Neural-network predictions for known or invented materials (not first-principles results).

Within ML-r2SCAN, beryllium cobalt copper germanide (Be6Co5CuGe2) (Cmme) is found to have a modulus of elasticity in tension of 274 GPa.
Within ML-r2SCAN+rVV10, In2BaGe2N2 (C2/m) is found to have a modulus of elasticity in tension of 79 GPa.
Np(P2S6)2 (P42/nmc) was studied in ML-r2SCAN, where its modulus of elasticity in tension equals 17.7 GPa.
Mn3BN (Pm-3m) was studied in ML-r2SCAN, where its modulus of elasticity in tension equals 268 GPa.